{"compound": "trigonal Ba₆P₃IBr₂", "space_group": "P3̄m1, #164", "method": "ML-HSE", "estimated bandgap [eV]": 1.90}